| Formula | Method | Remark | Predicted Tauc gap [eV] |
|---|---|---|---|
| amorphous Zn18Ge10Te72 | ML-r2SCAN with HSE06's shift | a learned potential made the glass; this method failed a lab check | 0.7 |
| amorphous Ge0.56Lu0.38Mg0.06O1.75 | ML-r2SCAN with HSE06's shift | a learned potential made the glass; this method failed a lab check | 4.5 |
| amorphous Si60Al40 oxynitride with 34% N | ML-r2SCAN with HSE06's shift | a learned potential made the glass; this method failed a lab check | 5.4 |
| amorphous Ge0.51P0.1Te0.27Se0.12 | ML-r2SCAN with HSE06's shift | a learned potential made the glass; this method failed a lab check | 0.4 |
| amorphous Nb47Zn24Na20P9 oxide | ML-r2SCAN with HSE06's shift | a learned potential made the glass; this method failed a lab check | 4.4 |
| amorphous Sn0.29As0.34S0.37 | ML-r2SCAN with HSE06's shift | a learned potential made the glass; this method failed a lab check | 0.8 |
| amorphous Hf0.89Ti0.11O2 | ML-r2SCAN with HSE06's shift | a learned potential made the glass; this method failed a lab check | 4.4 |
| amorphous Nb0.46Te0.37Zr0.17O2.23 | ML-r2SCAN with HSE06's shift | a learned potential made the glass; this method failed a lab check | 3.8 |
| amorphous Y0.49Lu0.35Si0.16O1.58 | ML-r2SCAN with HSE06's shift | a learned potential made the glass; this method failed a lab check | 5.4 |
| amorphous Ge18Si10Se72 | ML-r2SCAN with HSE06's shift | a learned potential made the glass; this method failed a lab check | 1.8 |
| amorphous Hf84Ti16 oxynitride with 47% N | ML-r2SCAN with HSE06's shift | a learned potential made the glass; this method failed a lab check | 3.1 |
| amorphous Zn0.54Ge0.3Zr0.16O1.46 | ML-r2SCAN with HSE06's shift | a learned potential made the glass; this method failed a lab check | 3.8 |
| amorphous GeYSiOxNy (Ge:Y:Si = 38:38:24, O:N = 82:18) | ML-r2SCAN with HSE06's shift | a learned potential made the glass; this method failed a lab check | 4.4 |
| amorphous Si35B30Al18Ti17 oxide | ML-r2SCAN with HSE06's shift | a learned potential made the glass; this method failed a lab check | 4.7 |
| amorphous Hf0.58Sn0.34Si0.08O2 | ML-r2SCAN with HSE06's shift | a learned potential made the glass; this method failed a lab check | 4.1 |
| amorphous Si81Ta19 oxynitride with 54% N | ML-r2SCAN with HSE06's shift | a learned potential made the glass; this method failed a lab check | 3.6 |
| amorphous Hf0.29Zr0.27Al0.23Mg0.21O1.675 | ML-r2SCAN with HSE06's shift | a learned potential made the glass; this method failed a lab check | 5.5 |
| amorphous HfZrOxNy (Hf:Zr = 80:20, O:N = 58:42) | ML-r2SCAN with HSE06's shift | a learned potential made the glass; this method failed a lab check | 3.3 |
| amorphous Si0.75Na0.17Ba0.08O1.665 | ML-r2SCAN with HSE06's shift | a learned potential made the glass; this method failed a lab check | 6.3 |
| amorphous S11Ag5Se84 | ML-r2SCAN with HSE06's shift | a learned potential made the glass; this method failed a lab check | 1.2 |
| amorphous SrTaOxNy (Sr:Ta = 52:48, O:N = 79:21) | ML-r2SCAN with HSE06's shift | a learned potential made the glass; this method failed a lab check | 4.1 |
| amorphous Ga0.42Sr0.17Sb0.28S0.13 | ML-r2SCAN with HSE06's shift | a learned potential made the glass; this method failed a lab check | 0.9 |
| amorphous Ge0.23Te0.52Se0.25 | ML-r2SCAN with HSE06's shift | a learned potential made the glass; this method failed a lab check | 0.8 |
| amorphous SiCaYOxNy (Si:Ca:Y = 77:16:7, O:N = 81:19) | ML-r2SCAN with HSE06's shift | a learned potential made the glass; this method failed a lab check | 5.6 |